Estimated by a model fitted to DFT

## ordered Hf0.5Zr0.5O2 (Pc), Mn-B pair (Mn_i–B_Hf), ordered arrangement of the alloy atoms
ML-HSE06 results
remark: shallow levels aren't counted
(4+/3+) CTL above the VBM: 1.06 eV

## ceria (CeO2) (Fm-3m), Se on O's site next to interstitial Cr
ML-HSE06 results
remark: shallow levels aren't counted
(0/1-) CTL above the VBM: 3.47 eV

## rutile TiO2 (P4_2/mnm), P-As pair (PO–AsTi)
ML-estimated HSE06 results
remark: shallow levels aren't counted
(4+/0) CTL above the VBM: 2.04 eV

## hexagonal La2O3, Na-H pair (Na_i–H_i)
surrogate HSE06 results
remark: shallow levels aren't counted
(2+/0) CTL above the VBM: 3.21 eV

## BN (F-43m), Sr-Cl pair (SrB–ClN)
ML-predicted HSE06 results
remark: shallow levels aren't counted
(2+/1+) CTL above the VBM: 0.46 eV

## ZnTe (F-43m), Al on Zn's site next to Zr on Zn's site
ML-predicted HSE06 results
remark: shallow levels aren't counted
(3+/1+) CTL above the VBM: 0.96 eV

## wurtzite AlN, aluminum divacancy (VAl–VAl)
ML-estimated HSE06 results
remark: shallow levels aren't counted
(4-/5-) CTL above the VBM: 3.67 eV

## α-quartz SiO2 (P3221), Ga on O's site next to interstitial K
surrogate HSE06 results
remark: shallow levels aren't counted
(3+/2+) CTL above the VBM: 1.37 eV

## monoclinic ZrO2 (P21/c), S on O's site next to a vacancy of O
ML-predicted HSE06 results
remark: shallow levels aren't counted
(2+/1+) CTL above the VBM: 4.14 eV

## zinc-blende GaP (F-43m), Mo on Ga's site next to Sb on Ga's site
surrogate HSE06 results
remark: shallow levels aren't counted
(2+/1+) CTL above the VBM: 1.03 eV

## alpha-Al2O3 (R-3c), Ge-Fe pair (GeAl–FeAl)
ML-predicted HSE06 results
remark: shallow levels aren't counted
(2+/1+) CTL above the VBM: 0.65 eV

## cubic BAs, Se-C pair (SeAs–CB)
ML-estimated HSE06 results
remark: shallow levels aren't counted
(1+/0) CTL above the VBM: 0.63 eV

## bixbyite In2O3 (Ia-3), O-Ag pair (O_i–Ag_In)
ML-estimated HSE06 results
remark: shallow levels aren't counted
(2+/1+) CTL above the VBM: 0.44 eV

## tetragonal rutile SnO2, P-Nb pair (PO–NbSn)
ML-predicted HSE06 results
remark: shallow levels aren't counted
(1+/0) CTL above the VBM: 1.73 eV

## 2H-MoS2 (P6_3/mmc), C-Sc pair (C_i–Sc_Mo)
ML-predicted HSE06 results
remark: shallow levels aren't counted
(1+/0) CTL above the VBM: 0.16 eV

## diamond cubic Si, Pd-H pair (PdSi–HSi)
estimated HSE06 results
remark: shallow levels aren't counted
(1-/2-) CTL above the VBM: 1.06 eV

## zinc-blende ZnS (F-43m), Fe on Zn's site next to O on S's site
ML-HSE06 results
remark: shallow levels aren't counted
(1+/0) CTL above the VBM: 0.54 eV

## zinc-blende AlAs (F-43m), C-W pair (C_i–W_Al)
estimated HSE06 results
remark: shallow levels aren't counted
(2+/1+) CTL above the VBM: 0.09 eV

## MgO (Fm-3m), F on O's site next to Te on O's site
estimated HSE06 results
remark: shallow levels aren't counted
(2+/1+) CTL above the VBM: 1.19 eV

## wurtzite ZnO, Ta-Cl pair (TaZn–ClO)
ML-HSE06 results
remark: shallow levels aren't counted
(4+/3+) CTL above the VBM: 1.43 eV

## rhombohedral LaAlO3 (R-3c), Hf on Al's site next to Mo on Al's site
ML-estimated HSE06 results
remark: shallow levels aren't counted
(4+/3+) CTL above the VBM: 2.21 eV

## HfSiO4 (I4_1/amd), Mg-C pair (MgHf–CO)
ML-HSE06 results
remark: shallow levels aren't counted
(2+/1+) CTL above the VBM: 3.17 eV

## sinoite (Si2N2O), vanadium interstitial paired with a Ga substitutional on Si
ML-predicted HSE06 results
remark: shallow levels aren't counted
(0/1-) CTL above the VBM: 5.1 eV

## o-HfO2 (Pca2_1), N-F pair (N_i–F_O)
ML-HSE06 results
remark: shallow levels aren't counted
(0/2-) CTL above the VBM: 5.31 eV

## C (Fd-3m), Mn-Cl pair (Mn_i–Cl_i)
estimated HSE06 results
remark: shallow levels aren't counted
(2+/1+) CTL above the VBM: 1.58 eV

## 4H-SiC, Sc-Be pair (ScC–BeSi)
ML-HSE06 results
remark: shallow levels aren't counted
(2+/1+) CTL above the VBM: 0.33 eV

## tetragonal SrTiO3 (I4/mcm), Mn-Ca pair (MnSr–CaSr)
surrogate HSE06 results
remark: shallow levels aren't counted
(2+/1+) CTL above the VBM: 0.73 eV

## tungstenite (WS2) (P6_3/mmc), Co-Si pair (Co_i–Si_W)
ML-estimated HSE06 results
remark: shallow levels aren't counted
(0/1-) CTL above the VBM: 0.19 eV

## zinc-blende CdTe (F-43m), Zr on Cd's site next to interstitial Cu
ML-HSE06 results
remark: shallow levels aren't counted
(3+/1+) CTL above the VBM: 1.03 eV

## diamond-cubic Ge (Fd-3m), C-As pair (C_i–As_Ge)
ML-HSE06 results
remark: shallow levels aren't counted
(0/1-) CTL above the VBM: 0.61 eV

## CaF2 (Fm-3m), Nb on Ca's site next to interstitial Cr
surrogate HSE06 results
remark: shallow levels aren't counted
(1-/2-) CTL above the VBM: 9.05 eV

## beta-Ga2O3, Mo-C pair (MoGa–CO)
estimated HSE06 results
remark: shallow levels aren't counted
(2+/1+) CTL above the VBM: 2.09 eV